Surrogate-model predictions for materials that may not exist (not first-principles results)

At the ML-r²SCAN level, the Hg-Hf-Zn compound Hg$_2$HfZn$_5$ in P6$_3$mc, No. 186 shows an average interband ε₂ between 800 and 2500 nm of 48.9. According to ML-r2SCAN+rVV10, Ca$_4$La$_4$InCu$_3$Bi$_4$ in Cmm2, No. 35 has an average interband ε₂ between 800 and 2500 nm of 14.3. At the ML-r²SCAN level, the Mn-Co-Ir-Ru compound Mn$_2$Co$_4$Ir$_3$Ru$_3$ in P$\bar{1}$, No. 2 shows an average interband ε₂ between 800 and 2500 nm of 79.9. At the ML-r²SCAN level, the Ga-Pd-Zn-Al compound GaPd$_2$ZnAl$_2$ in P$\bar{3}$m1, No. 164 shows an average interband ε₂ between 800 and 2500 nm of 32.5. According to ML-r²SCAN, the Ti-Pt-Cu compound Ti$_2$PtCu in P2$_1$/m, No. 11 has an average interband ε₂ between 800 and 2500 nm of 41.3. At the ML-r²SCAN level, Sr$_2$SbGa$_3$ in Cm, No. 8 shows an average interband ε₂ between 800 and 2500 nm of 19.3. According to ML-r²SCAN, the Hf-Rh-Mg compound HfRh$_2$Mg in P4/mmm, No. 123 has an average interband ε₂ between 800 and 2500 nm of 43.0. At the ML-r²SCAN level, BaCaInAg$_5$Ir$_3$ in Pmmn, No. 59 shows an average interband ε₂ between 800 and 2500 nm of 30.5. At the ML-r²SCAN level, the zirconium cobalt phosphide Zr$_2$CoP$_2$ in P6$_3$/mmc, No. 194 shows an average interband ε₂ between 800 and 2500 nm of 32.3. At the ML-r²SCAN level, the magnesium platinum antimonide Mg$_2$PtSb in P4/mmm, No. 123 shows an average interband ε₂ between 800 and 2500 nm of 30.0. At the ML-r²SCAN level, the Sr-Pd-Os compound Sr$_3$Pd$_2$Os$_4$ in P3m1, No. 156 shows an average interband ε₂ between 800 and 2500 nm of 25.9. At the ML-r²SCAN level, the Nb-Os-Ir-Zn compound NbOsIrZn in F$\bar{4}$3m, No. 216 shows an average interband ε₂ between 800 and 2500 nm of 21.1. At the ML-r²SCAN level, the Y-Zn-In-Ni compound Y$_{15}$Zn$_2$In$_2$Ni$_6$ in P4/n, No. 85 shows an average interband ε₂ between 800 and 2500 nm of 39.3. At the ML-r²SCAN level, Pt2In3 in I4/mmm shows an average interband ε₂ between 800 and 2500 nm of 26.5. According to ML-r²SCAN, Li$_2$CaHfTa$_2$Sn$_5$ in P4/mmm, No. 123 has an average interband ε₂ between 800 and 2500 nm of 29.8. According to ML-r²SCAN, HgV2Se3 in P-3m1 has an average interband ε₂ between 800 and 2500 nm of 20.6.